HfPt3 (space group P63/mmc), Pt migration by the vacancy mechanism, path: the easiest | ML-r²SCAN on a learned potential's paths | Em: 2.09 eV
(2-1-13) Bi3YTe6 surface (space group R-3) | ML-r²SCAN+rVV10 | ionization potential (IP): 5.28 eV
C10H6CaN4O4 (space group I41/amd) | ML-r²SCAN+rVV10 | formation enthalpy: -0.46 eV atom⁻¹
K2Na2LiAg4O6 (space group P1), (1-10) surface | ML-r2SCAN | electron work function: 3.58 eV
TeSO6 (space group C2/m), Te and S on each other's sites, charge: 0 | ML-r²SCAN+U | ΔE for site exchange of a nearby atom pair: 2.40 eV
GaPSb (Sb content 6.25%)/In0.25Al0.6875Ga0.0625P, coherently strained to (001)-oriented In0.3125Al0.6875As | ML-HSE06 with spin–orbit coupling (remark: this method failed a lab check) | Ev(GaP0.9375Sb0.0625) - Ev(In0.25Al0.6875Ga0.0625P): 0.60 eV
cubic LiCl(100) deposited on orthorhombic MgB4(100), fit 2 | ML-r²SCAN+rVV10 with HSE06 band edges | Ev(LiCl) - Ev(MgB4): -4.86 eV
AlAsSb (Sb content 6.25%)/AlGaAs (Al content 37.5%), coherently strained to (001)-oriented InP | ML-HSE06 with spin–orbit coupling (remark: this method failed a lab check) | Ec(Al0.375Ga0.625As) - Ec(AlAs0.9375Sb0.0625): -0.05 eV